Machine-learning estimates, not calculations

Ta interstitial migration in Sc₂O₃ (space group Ia-3) (bixbyite, charge state 0) was studied in estimated DFT (r2SCAN), where its migration barrier equals 2.05 eV.
Ta interstitial migration in ZrSiO₄ (space group I4₁/amd) (zircon-type, charge state +3) was studied in ML-predicted DFT (r2SCAN), where its migration barrier equals 0.59 eV.
Au interstitial migration in YF₃ (space group Pnma) (orthorhombic, charge state +1) was studied in ML-predicted hybrid DFT (HSE06), where its migration barrier equals 1.14 eV.
Ti migration by the interstitial mechanism in ZrO2 (space group P42/nmc) (tetragonal, charge +4) was studied in ML-hybrid DFT (HSE06), where its migration barrier equals 2.61 eV.
In interstitial migration in CdTe (space group F-43m) (zinc-blende, charge state +3) was studied in ML-estimated hybrid DFT (HSE06), where its migration barrier equals 1.03 eV.
Fe migration by the interstitial mechanism in Y3Al5O12 (space group Ia-3d) (garnet, charge 0) was studied in ML-estimated DFT (r2SCAN), where its migration barrier equals 0.46 eV.
Diffusion of the Mo_Si-V_Si complex in SiC (space group F-43m) (3C, charge state +2) was studied in surrogate hybrid DFT (HSE06), where its migration barrier equals 6.09 eV.
Hf migration by the interstitial mechanism in LaAlO3 (space group R-3c) (rhombohedral, charge +2) was studied in ML-hybrid DFT (HSE06), where its migration barrier equals 1.8 eV.
Within ML-predicted hybrid DFT (HSE06), Mn interstitial migration in ZnO (space group P6₃mc) (wurtzite, charge state +1) is found to have a migration barrier of 0.84 eV.
Hf interstitial migration in BAs (space group F-43m) (zinc-blende, charge state 0) was studied in ML-hybrid DFT (HSE06), where its migration barrier equals 2.6 eV.
Within ML-predicted hybrid DFT (HSE06), C migration by the vacancy mechanism in ZnTe (space group F-43m) (zinc-blende, on Te's site, paired with a vacancy of Te, charge 0) is found to have a migration barrier of 1.96 eV.
Fe interstitial migration in InGaZnO₄ (space group P2/m) (ordered crystalline, charge state 0) was studied in ML-predicted DFT (r2SCAN), where its migration barrier equals 0.55 eV.
Cu interstitial migration in ZnS (space group F-43m) (zinc-blende, charge state 0) was studied in estimated hybrid DFT (HSE06), where its migration barrier equals 0.42 eV.
Within ML-predicted hybrid DFT (HSE06), Ru interstitial migration in InP (space group F-43m) (zinc-blende, charge state +1) is found to have a migration barrier of 0.91 eV.
Within surrogate DFT (r2SCAN), Nb interstitial migration in Si₂N₂O (space group Cmc2₁) (orthorhombic, charge state +2) is found to have a migration barrier of 0.93 eV.
Within ML-predicted DFT (r2SCAN), Ni interstitial migration in AlN (space group P6₃mc) (wurtzite, charge state +1) is found to have a migration barrier of 1.01 eV.
Ta interstitial migration in SnO₂ (space group P4₂/mnm) (rutile, charge state +2) was studied in estimated hybrid DFT (HSE06), where its migration barrier equals 1.83 eV.
S migration by the interstitial mechanism in ZnSe (space group F-43m) (zinc-blende, charge -2) was studied in estimated hybrid DFT (HSE06), where its migration barrier equals 1.22 eV.
Within ML-predicted DFT (r2SCAN), Se interstitial migration in Si₃N₄ (space group P6₃/m) (β-phase, charge state -2) is found to have a migration barrier of 0.21 eV.
Within estimated DFT (r2SCAN), diffusion of the P_Ni-V_Ni complex in NiSi (space group Pnma) (orthorhombic) is found to have a migration barrier of 2.08 eV.
Diffusion of the W_Ga-V_Ga complex in GaSb (space group F-43m) (zinc-blende, charge state 0) was studied in ML-estimated DFT (r2SCAN), where its migration barrier equals 1.89 eV.
Diffusion of the Ca_Ti-V_Ti complex in TiO₂ (space group P4₂/mnm) (rutile, charge state -6) was studied in ML-DFT (r2SCAN), where its migration barrier equals 1.88 eV.
I interstitial migration in Al₂O₃ (space group C2/m) (θ-phase, charge state -1) was studied in surrogate DFT (r2SCAN), where its migration barrier equals 1.01 eV.
Br interstitial migration in Si (space group Fd-3m) (diamond-cubic, charge state -1) was studied in ML-predicted DFT (r2SCAN), where its migration barrier equals 1.17 eV.